Estimates, from a fitted model

fwiw the ML-estimated refractive index of Rb₂SrCo₂S₅O₁₉ is 1.6